Estimates for ideal, clean interfaces

rhombohedral Ni₃S₂(01-12) on rhombohedral La₂GeI₂(0001)
functional: ML-predicted r2SCAN+rVV10
remark: this method failed a lab check: work of separation
work of separation: 0.7 J/m²

hexagonal Ru₂B₃(10-10) on tetragonal Mo₃B₂(100)
functional: ML-predicted r2SCAN+rVV10
work of separation: 5.1 J/m²

tetragonal CdZnTe₂(100) [zincblende (110)] on tetragonal MgH₂(110)
functional: ML-predicted r2SCAN+rVV10
work of separation: 0.7 J/m²

R-3m MgCN2(01-12) on Pnna BiNbO4(010)
functional: ML-predicted r2SCAN+rVV10
work of separation: 0.3 J/m²